Surrogate-model predictions

[ML-r2SCAN] SiC, As_Si + V_Si complex with charge +3, 4H: migration barrier = 6.18 eV
[ML-predicted r2SCAN] ZrO2 (space group P21/c), Fe migration by the vacancy mechanism, monoclinic, on Zr's site, paired with a vacancy of Zr, charge -5: hopping barrier for long-range diffusion = 2.25 eV
[estimated r2SCAN] anatase TiO2, interstitial F atoms [+1]: activation energy for migration = 1.65 eV
[ML-estimated HSE06] Al2O3 (space group C2/m), P on O moving with a neighbouring V_O [+1], θ-phase: hopping barrier for long-range diffusion = 2.88 eV